# Properties predicted by machine learning for materials that may not exist (not first-principles results)

| formula | symmetry | system | method | diffusion energy barrier [eV] |
|---|---|---|---|---|
| NaMgScWN4 | Pc | Mg migration by the interstitial mechanism, charge: 3, path: the easiest | ML-r2SCAN on a learned potential's paths | 0.54 |
| MnSn(PO4)2 | P21/m | Mn migration by the vacancy mechanism, charge: 2, path: the easiest | ML-r2SCAN+U on a learned potential's paths | 1.54 |
| BiMgO4Zn | R3 | migration of the Bi interstitial, ion charge: 2, path: the easiest | ML-HSE06 on a learned potential's paths | 0.68 |
| NaUO2(NO3)3 | C2/c | Na migration by the vacancy mechanism, charge: 1, path: the easiest | ML-HSE06 on a learned potential's paths | 1.14 |
| C10H18N8O14U | P-1 | O migration by the vacancy mechanism, charge: -2, path: the easiest | ML-r2SCAN+U on a learned potential's paths | 1.00 |
| MoO2Pd | R-3m | migration of the O interstitial, path: the easiest | ML-r2SCAN+U on a learned potential's paths | 1.07 |
| Cu(NO3)2 | Pmn21 | N migration by the vacancy mechanism, charge: 2, path: the easiest | ML-HSE06 on a learned potential's paths | 1.15 |
| Mg7O9Ru2 | P-31m | O diffusion via vacancies, ion charge: -2, path: the easiest | ML-HSE06 on a learned potential's paths | 2.09 |
| CaO7SiTi2 | Cmcm | Ca diffusion via vacancies, ion charge: 2, path: the easiest | ML-HSE06 on a learned potential's paths | 2.04 |
| O8S2SrZn | R-3 | Sr diffusion via vacancies, ion charge: 2, path: the easiest | ML-r2SCAN+U on a learned potential's paths | 2.84 |
| B6Ce5Fe2 | R-3m | Ce diffusion via vacancies, path: the easiest | ML-r2SCAN on a learned potential's paths | 1.29 |
| ScY | C2/m | migration of the Y interstitial, path: the easiest | ML-r2SCAN on a learned potential's paths | 0.33 |
| LaGaO3 | Pnma | O migration by the vacancy mechanism, charge: -2, path: the easiest | ML-r2SCAN on a learned potential's paths | 0.36 |
| AgHgClI | Pmma | Ag migration by the vacancy mechanism, charge: 1, path: the easiest | ML-HSE06 on a learned potential's paths | 0.31 |
| Sr2Nb2O7 | P-1 | Sr migration by the vacancy mechanism, charge: 2, path: the easiest | ML-r2SCAN on a learned potential's paths | 1.39 |
| ZnHPTeO6 | P21 | Te migration by the vacancy mechanism, charge: 2, path: the easiest | ML-r2SCAN on a learned potential's paths | 1.72 |